Estimates, from a fitted model

# ML-estimated band gap [electronvolts]
Tb2SiS5 2.66
LuSbO4 4.20
YB(TaO4)2 4.73
Ca2Ag3As3S9 2.07
HgH4ISC3O3 3.18
NaInSi3Se7.8Te0.2 2.41
ZnSn0.4Si0.6As2 1.36
hexagonal ZnSnBSb3 (P6_3mc, No. 186) 0.41
Mn0.78Fe0.22CO3 3.88
Rb2.3Cs0.7Bi2Br9 2.59
Eu0.13Zn0.87MnO3 1.52
TbCdS2F 2.44
Sn0.91Ge0.09S 1.17
ZnNi(CO)4 3.69
ordered InP0.5Sb0.5 0.58
EuLu2S4 1.89
Ag5As0.6P0.4O4Te 1.43
Sm2MgO4 5.15
La0.97Ce0.03I3 3.20
orthorhombic Sr0.97Ba0.03Si2Se4 (Fdd2, No. 43) 2.85
KNa2P 1.37
Mn2Si3O8 5.26
CrSbO3 1.98
monoclinic KAlTe2 (C2/c, No. 15) 2.58